| crystal | functional | remark | VBM of the first layer relative to the second layer [eV] |
|---|---|---|---|
| CdSeTe (Te content 18.75%)–Al0.6875Ga0.3125As0.6875Sb0.3125 heterointerface, (001) orientation, at the in-plane lattice constant of GaSb | ML-HSE06 with spin–orbit coupling | this method failed a lab check | -0.75 |
| GaSb–In0.625Al0.25Ga0.125As0.6875Sb0.3125 heterointerface, (110) orientation, at the in-plane lattice constant of GaSb | ML-HSE06 with spin–orbit coupling | this method failed a lab check | 0.45 |
| Ge–GaPSb (Sb content 31.25%) heterointerface, (001) orientation, at the in-plane lattice constant of GaAs | ML-HSE06 with spin–orbit coupling | this method failed a lab check | 0.40 |
| Al0.0625Ga0.9375As0.3125P0.6875–Al0.375Ga0.625As0.75P0.25 heterointerface, (001) orientation, at the in-plane lattice constant of In0.375Al0.625As | ML-HSE06 with spin–orbit coupling | this method failed a lab check | 0.09 |
| ZnS/MgS on GaAs(001) | ML-HSE06 with spin–orbit coupling | this method failed a lab check | 1.17 |
| GaAs0.875P0.125/AlAs0.8125P0.0625Sb0.125 on GaAs(001) | ML-HSE06 with spin–orbit coupling | this method failed a lab check | 0.27 |
| Al0.3125Ga0.6875N/In0.3125Al0.5Ga0.1875N on ZnO(0001) | ML-HSE06 with spin–orbit coupling | this method failed a lab check | -0.16 |
| InAsP (P content 81.25%)–AlAsSb (Sb content 43.75%) heterointerface, (110) orientation, at the in-plane lattice constant of InAs0.6875P0.3125 | ML-HSE06 with spin–orbit coupling | this method failed a lab check | -0.28 |
| Ge/GaAs0.0625P0.8125Sb0.125 on GaAs(001) | ML-HSE06 with spin–orbit coupling | this method failed a lab check | 0.60 |
| HgMgTe (Hg content 37.5%)–HgMgTe (Hg content 25%) heterointerface, (001) orientation, at the in-plane lattice constant of Hg0.3125Mg0.6875Te | ML-HSE06 with spin–orbit coupling | this method failed a lab check | 0.14 |
| GaAsP (P content 25%)–Ge heterointerface, (110) orientation, at the in-plane lattice constant of Si0.75Ge0.25 | ML-HSE06 with spin–orbit coupling | this method failed a lab check | -0.74 |
| SiSn (Sn content 12.5%)–GeSn (Sn content 6.25%) heterointerface, (001) orientation, at the in-plane lattice constant of Ge | ML-HSE06 with spin–orbit coupling | this method failed a lab check | -0.53 |
| In0.1875Al0.0625Ga0.75As/In0.125Ga0.875As0.3125Sb0.6875 on GaAs0.1875Sb0.8125(110) | ML-HSE06 with spin–orbit coupling | this method failed a lab check | -0.35 |
| GaSb–GaAsSb (Sb content 68.75%) heterointerface, (001) orientation, at the in-plane lattice constant of InP | ML-HSE06 with spin–orbit coupling | this method failed a lab check | 0.27 |
| In0.9375Al0.0625As0.5625P0.4375–InGaAs (In content 50%) heterointerface, (110) orientation, at the in-plane lattice constant of GaAs | ML-HSE06 with spin–orbit coupling | this method failed a lab check | -0.11 |
| GaP/AlAs0.875P0.125 on GaAs(001) | ML-HSE06 with spin–orbit coupling | this method failed a lab check | 0.35 |
| SiGe (Ge content 25%)–SiGe (Ge content 62.5%) heterointerface, (001) orientation, at the in-plane lattice constant of Si0.40625Ge0.59375 | ML-HSE06 with spin–orbit coupling | this method failed a lab check | -0.23 |
| ZnSTe (Te content 87.5%)–InAlAs (In content 50%) heterointerface, (001) orientation, at the in-plane lattice constant of In0.625Ga0.375As | ML-HSE06 with spin–orbit coupling | this method failed a lab check | 0.19 |
| ZnSe–InAlAs (In content 25%) heterointerface, (001) orientation, at the in-plane lattice constant of GaAs | ML-HSE06 with spin–orbit coupling | this method failed a lab check | -0.66 |
| InAlSb (In content 87.5%)–InSb heterointerface, (001) orientation, at the in-plane lattice constant of In0.9375Ga0.0625Sb | ML-HSE06 with spin–orbit coupling | this method failed a lab check | -0.06 |
| GaAs0.3125Sb0.6875/In0.25Ga0.75As0.75Sb0.25 on InP(001) | ML-HSE06 with spin–orbit coupling | this method failed a lab check | 0.31 |
| AlGaSb (Al content 62.5%)–In0.4375Al0.4375Ga0.125As0.375P0.125Sb0.5 heterointerface, (110) orientation, at the in-plane lattice constant of ZnTe | ML-HSE06 with spin–orbit coupling | this method failed a lab check | 0.28 |
| SiGe (Ge content 18.75%)–AlGaP (Al content 93.75%) heterointerface, (001) orientation, at the in-plane lattice constant of GaAs | ML-HSE06 with spin–orbit coupling | this method failed a lab check | 0.83 |
| CdS/Al0.125Ga0.875As0.75Sb0.25 on InP(001) | ML-HSE06 with spin–orbit coupling | this method failed a lab check | -1.64 |